Within ML-r²SCAN, Cs$_{4}$Rb$_{6}$Bi$_{3}$As$_{9}$ (Amm2) is found to have a compression modulus of 13.0 GPa. Si:H glass (47 at.% H, 2.068 g/cm3) was studied in ML-r²SCAN+rVV10 (remark: a learned potential made the glass), where its elastic modulus equals 72 GPa.